Compound & Theory & Remark & W$_{sep}$ [J/m2] \\
\hline
tetragonal Sn(100)/hexagonal BaAgSb(10$\bar{1}$0) junction & ML-r2SCAN+rVV10 & this method failed a lab check & 0.69 \\
cubic YB$_6$(110)/tetragonal TiAlN$_2$(001) [rock salt (100)] junction & ML-r2SCAN+rVV10 & this method failed a lab check & 2.79 \\
cementite-type Cr$_3$C(010)/tetragonal SnO$_2$(110) junction, fit 2 & ML-r2SCAN+rVV10 & this method failed a lab check & 3.29 \\
rhombohedral GeSb$_2$Te$_4$(0001)/hexagonal Mo$_2$GaC(0001) junction & ML-r2SCAN+rVV10 & this method failed a lab check & 2.27 \\
tetragonal Nb$_4$O$_5$(100)/cubic InP(100) junction, fit 2 & ML-r2SCAN+rVV10 & this method failed a lab check & 2.69 \\
P63mc ZnO(11-20) on Pm-3m Mg3NF3(100) & ML-r2SCAN+rVV10 & this method failed a lab check & 2.26 \\
4H SiC(10$\bar{1}$0)/cubic SiGe(110) junction & ML-r2SCAN+rVV10 & this method failed a lab check & 2.90 \\
face-centered cubic Pt(111)/orthorhombic PdF$_4$(110) junction & ML-r2SCAN+rVV10 & this method failed a lab check & 1.71 \\
hexagonal C(0001)/cubic BAs(110) junction & ML-r2SCAN+rVV10 & this method failed a lab check & 0.27 \\
orthorhombic Sr$_2$SnS$_4$(010)/stannite-type Ag$_2$ZnSnS$_4$(001) junction & ML-r2SCAN+rVV10 & this method failed a lab check & 0.76 \\
monoclinic Ba$_3$As$_{14}$(010)/rhombohedral AlF$_3$(01$\bar{1}$2) junction, fit 3 & ML-r2SCAN+rVV10 & this method failed a lab check & 0.58 \\
cubic ScAl$_3$(100)/pyrochlore La$_2$Sn$_2$O$_7$(100) junction & ML-r2SCAN+rVV10 & this method failed a lab check & 2.44 \\
tetragonal Y$_2$BiO$_2$(001)/tetragonal CuInS$_2$(110) junction & ML-r2SCAN+rVV10 & this method failed a lab check & 2.26 \\
cubic Pd$_3$Sn(111)/ZnTiO$_3$(11$\bar{2}$0) (R3m) junction & ML-r2SCAN+rVV10 & this method failed a lab check & 1.08 \\
cubic YB$_{12}$(100)/orthorhombic PdGe(011) junction & ML-r2SCAN+rVV10 & this method failed a lab check & 2.28 \\
rhombohedral KLaO$_2$(10$\bar{1}$4)/tetragonal CuInSe$_2$(101) junction & ML-r2SCAN+rVV10 & this method failed a lab check & 0.54 \\
ζ-Fe2N-type W$_2$C(010)/monoclinic Bi$_2$In$_4$S$_9$(100) junction & ML-r2SCAN+rVV10 & this method failed a lab check & 2.23 \\
cubic AuZn(110)/cubic Cs$_2$SnCl$_6$(110) junction & ML-r2SCAN+rVV10 & this method failed a lab check & 0.35 \\
hexagonal NbSe$_2$(0001)/hexagonal Zr(10$\bar{1}$0) junction, fit 2 & ML-r2SCAN+rVV10 & this method failed a lab check & 2.86 \\
tetragonal KAlF$_4$(001)/PbFCl-type NdSF(001) junction & ML-r2SCAN+rVV10 & this method failed a lab check & 0.16 \\
Fm-3m Rh(111) on Fm-3m LaSb(100) & ML-r2SCAN+rVV10 & this method failed a lab check & 2.76 \\
Fd-3m Si(100) on P6322 SrTa4O11(11-20) & ML-r2SCAN+rVV10 & this method failed a lab check & 1.41 \\
B1 LiF(100)/tetragonal GeO$_2$(101) junction & ML-r2SCAN+rVV10 & this method failed a lab check & 0.83 \\
F-43m ScPdSb(110) on Fm-3m Pd(111) & ML-r2SCAN+rVV10 & this method failed a lab check & 3.38 \\
cubic Bi$_4$Si$_3$O$_{12}$(110)/tetragonal AlGaAs$_2$(100) [zincblende (110)] junction & ML-r2SCAN+rVV10 & this method failed a lab check & 1.00 \\
hexagonal TaSi$_2$(10$\bar{1}$1)/cubic ZnS(110) junction & ML-r2SCAN+rVV10 & this method failed a lab check & 1.02 \\
face-centered cubic Al(100)/CrB-type TaB(010) junction & ML-r2SCAN+rVV10 & this method failed a lab check & 4.52 \\
I4/mcm TiSb2(110) on R-3 ZnSnF6(01-12) & ML-r2SCAN+rVV10 & this method failed a lab check & 1.21 \\
P63/mmc Ru(10-11) on Cmcm TaB(010), fit 2 & ML-r2SCAN+rVV10 & this method failed a lab check & 6.32 \\
orthorhombic ZnCl$_2$(010)/tetragonal SrS$_2$(001) junction, fit 2 & ML-r2SCAN+rVV10 & this method failed a lab check & 1.04 \\
F-43m GaAs(100) on Fm-3m Yb(100) & ML-r2SCAN+rVV10 & this method failed a lab check & 2.57 \\
cubic MgAl$_2$O$_4$(111)/tetragonal Ca$_2$ZnN$_2$(001) junction & ML-r2SCAN+rVV10 & this method failed a lab check & 2.41 \\